A fitted model's guesses for known or invented materials (not calculations)

compound	method	VBO (film − the substrate) [eV]
P-3m1 BaMg2Sb2(0001) on P21/c TaON(100), fit 2	ML-r2SCAN+rVV10 with HSE06 band edges	2.7